Estimates, from a fitted model

Per our discussion, SrGa₁₂Co₄ has an ML-estimated elastic stiffness constant C11 of 223 GPa.
Update: TlNi₂ ML-estimated polycrystalline bulk modulus is 149 GPa.